Properties predicted by machine learning for real and hypothetical materials (not calculations):

* Ra3In2GeO8 in C2/c, No. 15, neutral O vacancy, O-rich limit: ML-r2SCAN formation energy 3.20 eV